According to ML-DFT (r2SCAN), a HfH2/AlGaAs2(001) Schottky contact has an interface energy of 0.79 J/m². At the ML-DFT (r2SCAN) level, an Y5Sn3/Ge(001) Schottky contact shows an interface energy of -0.48 J/m². According to ML-DFT (r2SCAN), a ScCo2/AlAs(001) Schottky contact has an interface energy of 0.58 J/m². According to ML-DFT (r2SCAN), a Mo3Si/AlGaN2(000-1) Schottky contact has an interface energy of 1.69 J/m². According to ML-DFT (r2SCAN), a ReO3/GaSb(110) Schottky contact has an interface energy of -1.16 J/m². At the ML-DFT (r2SCAN) level, a PdCoO2/InAlP2(001) Schottky contact shows an interface energy of -3.03 J/m². At the ML-DFT (r2SCAN) level, a MgB2/AlGaN2(10-10) Schottky contact shows an interface energy of 1.26 J/m². At the ML-DFT (r2SCAN) level, Er5Si3 on Si(111), with segregated S shows an interface energy of -0.40 J/m². At the ML-DFT (r2SCAN) level, MoN on c-BN(001) shows an interface energy of -0.91 J/m². At the ML-DFT (r2SCAN) level, YAs on GaN(10-10) shows an interface energy of 1.45 J/m². According to ML-DFT (r2SCAN), a PtBi/SiGe(110) Schottky contact has an interface energy of 0.05 J/m². According to ML-DFT (r2SCAN), an Er/AlP(110) Schottky contact has an interface energy of -1.91 J/m². According to ML-DFT (r2SCAN), ZrIr3 on diamond(110) has an interface energy of 4.16 J/m². According to ML-DFT (r2SCAN), a GdSi2/Ga2AsSb(001) Schottky contact has an interface energy of -0.35 J/m². According to ML-DFT (r2SCAN), a Sc5Si3/Si(111) Schottky contact, with O segregation has an interface energy of -1.10 J/m². At the ML-DFT (r2SCAN) level, a CuAl2/diamond(111) Schottky contact shows an interface energy of 2.86 J/m². According to ML-DFT (r2SCAN), CrB on InGaP2(001) has an interface energy of 1.77 J/m². According to ML-DFT (r2SCAN), Mg2Cu on GaN(000-1) has an interface energy of 0.84 J/m². At the ML-DFT (r2SCAN) level, a NbB/CdZnTe2(110) Schottky contact shows an interface energy of 1.72 J/m². According to ML-DFT (r2SCAN), a ZrTe3/Si(110) Schottky contact, with B segregation has an interface energy of 0.80 J/m². At the ML-DFT (r2SCAN) level, GdB2 on diamond(110) shows an interface energy of 3.80 J/m². According to ML-DFT (r2SCAN), HfRh3 on AlGaSb2(001) has an interface energy of 0.20 J/m². At the ML-DFT (r2SCAN) level, Ti3Ir on ZnSe(110) shows an interface energy of 0.07 J/m². At the ML-DFT (r2SCAN) level, PdSb on BP(110) shows an interface energy of 1.58 J/m².